ML-r2SCAN+rVV10 predicts that N₈H₁₄F₃PS [P1̄, no. 2] has a volume of 8.75 Å³/atom.